# ML estimates (not simulated directly)

glassy Al₂O₃–La₂O₃ (89 mol% Al₂O₃, 11 mol% La₂O₃) | ML-r2SCAN+rVV10 (remark: a learned potential made the glass) | elastic modulus (E) 137 GPa
(100) Ca₂Sc₉Te₂Pd surface (space group Pnma, no. 62) | ML-r2SCAN+rVV10 | WF 3.1 eV